Estimates for ideal, clean interfaces

formula  functional  remark  work of separation [J/m²]
PrCd (110) [Pm-3m] covered by Sn (100) [I41/amd]  estimated r2SCAN+rVV10  -  1.68
Ta2C (01-11) [P-3m1] covered by PdCoO2 (01-12) [R-3m]  estimated r2SCAN+rVV10  -  3.17
P-3m1 La2O2S(01-11) on I4/mmm Tb2O2Te(101)  estimated r2SCAN+rVV10  -  0.87
Ti5Si3 (10-10) [P63/mcm] covered by Nb5Te4 (110) [I4/m]  estimated r2SCAN+rVV10  -  2.43
LiOH (001) [P4/nmm] covered by MgTe2 (100) [Pa-3]  estimated r2SCAN+rVV10  -  0.2
HfO2 (110) [Pca21] covered by V (110) [Im-3m]  estimated r2SCAN+rVV10  this method failed a lab check: work of separation  3.06
WS2 (0001) [P63/mmc] covered by MnIr (112) [P4/mmm]  estimated r2SCAN+rVV10  this method failed a lab check: work of separation  1.06
MgGeAs2 (001) [I-42d] covered by KF (100) [Fm-3m]  estimated r2SCAN+rVV10  -  0.19